Surrogate-model predictions

α-quartz SiO2, interstitial Cu next to interstitial Cu
functional: ML-HSE06
binding energy (positive if they attract) (Fermi level at the conduction band's bottom): 0.05 eV

alpha-Al2O3, complex of F on the O site and a Ni atom at an interstitial site
functional: ML-predicted HSE06
binding energy of the +1 complex: 0.39 eV

Ge-I, Zn_Ge-Li_i pair
functional: estimated HSE06
equilibrium binding energy at mid-gap: 0.71 eV

monoclinic HfO2, Sr on Hf's site next to interstitial Cr
functional: ML-HSE06
association energy for Sr_Hf(-2) + Cr_i(+1) → Sr_Hf–Cr_i(-1): 0.89 eV

4H-SiC (P63mc), B on Si's site next to interstitial Ni
functional: estimated HSE06
binding energy when E_F lies at the valence band's top: 1.77 eV

SiGe, ordered as zinc blende (the real alloy is random), Pt-on-Si substitution and O at a site normally held by Si side by side
functional: estimated HSE06
binding energy of the 0 complex: 0.79 eV

monoclinic Ga2O3, Nb-on-Ga substitution directly beside Zn at a site normally held by Ga
functional: ML-predicted HSE06
binding energy (positive if they attract) (Nb_Ga(+1) + Zn_Ga(-1) → Nb_Ga–Zn_Ga(0)): 0.58 eV

diamond cubic Si (Fd-3m), substitutional As on the Si site and substitutional Pd on the Si site side by side
functional: ML-HSE06
binding energy when E_F lies at the conduction band's bottom: 0.89 eV

rutile SnO2, nearest-neighbour pair of a single Mg atom replacing Sn and substitutional Be on the Sn site
functional: ML-estimated HSE06
neutral-state association energy: 1.62 eV

wurtzite ZnO (P63mc), 1NN complex of one N atom in place of a host O atom with Ca occupying one Zn site
functional: ML-HSE06
binding energy of the complex formed via Ca_Zn(0) + N_O(0) → Ca_Zn–N_O(0): 0.08 eV

w-AlN, Cl atom at an interstitial site beside As at a N site
functional: estimated HSE06
binding energy (attraction positive) for As_N(+2) + Cl_i(+1) → As_N–Cl_i(+3): -0.03 eV

diamond, Cr_C-P_C pair
functional: surrogate HSE06
energy gain upon Cr_C(0) + P_C(0) → Cr_C–P_C(0): 0.76 eV